Machine-learning estimates, not calculations

Q: What does surrogate r2SCAN+rVV10 give for Im-3m Na(111) on Fddd Ag2SeO4(001) (remark: this method failed a lab check: work of separation)?
A: The work of separation per unit area is 1.35 J/m^2.

Q: What does surrogate r2SCAN+rVV10 give for Fm-3m Cu(100) on Fm-3m Pb(111)?
A: The work of separation per unit area is 1.98 J/m^2.

Task: estimate the surrogate r2SCAN+rVV10 result for P63/mmc Mg(10-10) on I41/amd CaCrO4(110) (remark: this method failed a lab check: work of separation).
Answer: work of separation per unit area 1.9 J/m^2

Task: estimate the surrogate r2SCAN+rVV10 result for hexagonal perovskite Ba5Nb4O15 (0001) grown on β-K2SO4 (100).
Answer: work of separation per unit area 0.69 J/m^2

Q: What does surrogate r2SCAN+rVV10 give for tetragonal Mo5Ge3 (101) grown on L12 VRh3 (110)?
A: The work of separation per unit area is 4.24 J/m^2.

Task: estimate the surrogate r2SCAN+rVV10 result for cubic Ir (110) grown on bcc Cr (110).
Answer: work of separation per unit area 5.66 J/m^2

Task: estimate the surrogate r2SCAN+rVV10 result for Fm-3m ThN(111) on Cmce CoGe2(110).
Answer: work of separation per unit area 3.71 J/m^2

Q: What does surrogate r2SCAN+rVV10 give for Pm-3m LaZn(110) on F-43m InSb(110) (remark: this method failed a lab check: work of separation)?
A: The work of separation per unit area is 1.49 J/m^2.

Q: What does surrogate r2SCAN+rVV10 give for Pm-3m LaSn3(110) on Fm-3m K2SnCl6(100) (remark: this method failed a lab check: work of separation)?
A: The work of separation per unit area is 0.72 J/m^2.

Q: What does surrogate r2SCAN+rVV10 give for P42/mnm V8N(100) on P6/mmm LaGa2(10-12)?
A: The work of separation per unit area is 3.3 J/m^2.

Q: What does surrogate r2SCAN+rVV10 give for L12 ThRh3 (100) grown on cubic LaH2 (111)?
A: The work of separation per unit area is 3.52 J/m^2.

Task: estimate the surrogate r2SCAN+rVV10 result for hexagonal Ta2AlC (0001) grown on trigonal CaZn2As2 (0001) (remark: this method failed a lab check: work of separation).
Answer: work of separation per unit area 2.72 J/m^2